Values estimated by a neural network for possibly hypothetical materials (not calculations):

compound & theory & remark & n-type Schottky barrier height [eV] \\
\hline
P6422 TaSi2(0001) on I-42d CuGaTe2(110) & ML-r2SCAN+rVV10 with HSE06 band edges & this method failed a lab check & 0.73 \\
P63/mmc Co(0001) on Pn-3m SiC2N4(111) & ML-r2SCAN+rVV10 with HSE06 band edges & this method failed a lab check & 2.81 \\
Fm-3m Au(111) on R-3m Bi2Se3(0001) & ML-r2SCAN+rVV10 with HSE06 band edges & this method failed a lab check & -0.81 \\
cubic TaIr$_{3}$ (111)/wurtzite-derived Mg$_{2}$PN$_{3}$ (100) Schottky contact & ML-r2SCAN+rVV10 with HSE06 band edges & this method failed a lab check & 3.16 \\
Fm-3m YH2(111) on F-43m BeTe(111)B, fit 3 & ML-r2SCAN+rVV10 with HSE06 band edges & this method failed a lab check & 0.99 \\
cubic FeCo (110)/cubic SnF$_{3}$ (100) Schottky contact, lattice match 2 & ML-r2SCAN+rVV10 with HSE06 band edges & this method failed a lab check & 1.43 \\
monoclinic Ta$_{2}$Te$_{3}$ (20$\bar{1}$)/tetragonal FeGa$_{3}$ (001) Schottky contact & ML-r2SCAN+rVV10 with HSE06 band edges & this method failed a lab check & 0.49 \\
cubic VN (100)/cubic Gd$_{2}$O$_{3}$ (110) Schottky contact & ML-r2SCAN+rVV10 with HSE06 band edges & this method failed a lab check; 4f levels left out & 1.76 \\
α2-Ti$_{3}$Al (10$\bar{1}$0)/orthorhombic Sr$_{2}$Sn (001) Schottky contact & ML-r2SCAN+rVV10 with HSE06 band edges & this method failed a lab check & 0.32 \\
trigonal IrGe$_{4}$ (10$\bar{1}$0)/cubic HfO$_{2}$ (111) Schottky contact & ML-r2SCAN+rVV10 with HSE06 band edges & this method failed a lab check & 1.63 \\
hexagonal Zr (0001)/tetragonal CuInSe$_{2}$ (110) Schottky contact & ML-r2SCAN+rVV10 with HSE06 band edges & this method failed a lab check & -0.22 \\
cubic Cu$_{3}$Au (110)/trigonal Mg$_{3}$Nb$_{6}$O$_{11}$ (11$\bar{2}$0) Schottky contact & ML-r2SCAN+rVV10 with HSE06 band edges & this method failed a lab check & 0.59 \\
Fm-3m Ni(110) on I-42d ZnSnSb2(110) & ML-r2SCAN+rVV10 with HSE06 band edges & this method failed a lab check & 0.28 \\
cubic LaRu$_{2}$ (110)/fergusonite NdNbO$_{4}$ (110) Schottky contact & ML-r2SCAN+rVV10 with HSE06 band edges & this method failed a lab check; 4f levels left out & 1.04 \\
TiSi$_{2}$ (001) [Fddd]/trigonal CaMg$_{2}$N$_{2}$ (0001) Schottky contact & ML-r2SCAN+rVV10 with HSE06 band edges & this method failed a lab check & 1.60 \\
cubic TiW (110) [bcc (110)]/rhombohedral Te$_{4}$O$_{9}$ (0001) Schottky contact & ML-r2SCAN+rVV10 with HSE06 band edges & this method failed a lab check & 0.42 \\
cubic NdB$_{6}$ (111)/orthorhombic Sr$_{3}$As$_{4}$ (110) Schottky contact & ML-r2SCAN+rVV10 with HSE06 band edges & this method failed a lab check; 4f levels left out & 0.39 \\
I4/mmm TiAl3(001) on Pa-3 ZnSe2(100) & ML-r2SCAN+rVV10 with HSE06 band edges & this method failed a lab check & 1.29 \\
monoclinic ZrTe$_{3}$ (10$\bar{1}$)/cubic Si (100) Schottky contact & ML-r2SCAN+rVV10 with HSE06 band edges & this method failed a lab check & 0.49 \\
TiSi$_{2}$ (010) [Cmcm]/SiO$_{2}$ (100) [I$\bar{4}$2d] Schottky contact & ML-r2SCAN+rVV10 with HSE06 band edges & this method failed a lab check & 2.98 \\
orthorhombic Nb$_{5}$B$_{6}$ (010)/orthorhombic SrGa$_{2}$Te$_{4}$ (010) Schottky contact & ML-r2SCAN+rVV10 with HSE06 band edges & this method failed a lab check & -0.26 \\
bcc V (100)/CaGa$_{2}$O$_{4}$ (101) [Pbcn] Schottky contact & ML-r2SCAN+rVV10 with HSE06 band edges & this method failed a lab check & 0.55 \\
fcc Al (110)/hexagonal SrIn$_{2}$P$_{2}$ (0001) Schottky contact & ML-r2SCAN+rVV10 with HSE06 band edges & this method failed a lab check & 0.88 \\
Pm-3m TmAu(110) on R3m GeTe(11-20) & ML-r2SCAN+rVV10 with HSE06 band edges & this method failed a lab check; 4f levels left out & 0.48 \\
hexagonal Sc$_{5}$Ge$_{3}$ (0001)/cubic In$_{2}$O$_{3}$ (100) Schottky contact & ML-r2SCAN+rVV10 with HSE06 band edges & this method failed a lab check & -0.66 \\
hexagonal Ti (0001)/orthorhombic InGaN$_{2}$ (110) [wurtzite (10-10)] Schottky contact, lattice match 4 & ML-r2SCAN+rVV10 with HSE06 band edges & this method failed a lab check & -0.25 \\
Fm-3m Co(111) on R-3m RbLaSe2(10-14) & ML-r2SCAN+rVV10 with HSE06 band edges & this method failed a lab check & 0.72 \\
WC-type MoP (10$\bar{1}$1)/orthorhombic BaZnOS (110) Schottky contact, lattice match 3 & ML-r2SCAN+rVV10 with HSE06 band edges & this method failed a lab check & 1.78 \\
tetragonal CoPt (001)/tetragonal La$_{2}$Pd$_{2}$O$_{5}$ (110) Schottky contact & ML-r2SCAN+rVV10 with HSE06 band edges & this method failed a lab check & 0.83 \\
rhombohedral Sb (0001)/ferroelectric orthorhombic ZrO$_{2}$ (100) Schottky contact & ML-r2SCAN+rVV10 with HSE06 band edges & this method failed a lab check & 1.70 \\
tetragonal Fe$_{2}$B (001)/rhombohedral Ba$_{2}$NF (0001) Schottky contact & ML-r2SCAN+rVV10 with HSE06 band edges & this method failed a lab check & 1.41 \\
tetragonal Ti$_{5}$Si$_{4}$ (100)/fluorite-type HgF$_{2}$ (110) Schottky contact & ML-r2SCAN+rVV10 with HSE06 band edges & this method failed a lab check & -0.24 \\